{"formula": "RhIrAsO6", "sg": "P-31c", "xc": "ML-r2SCAN", "shear modulus [GPa]": 109}
{"formula": "NaLa2InTa2O8F4", "sg": "C2/c", "xc": "ML-r2SCAN", "shear modulus [GPa]": 50}
{"formula": "Hf5C7O24", "sg": "P2", "xc": "ML-r2SCAN+rVV10", "shear modulus [GPa]": 33.7}
{"formula": "BaSi7C12", "sg": "C2/m", "xc": "ML-r2SCAN", "shear modulus [GPa]": 117}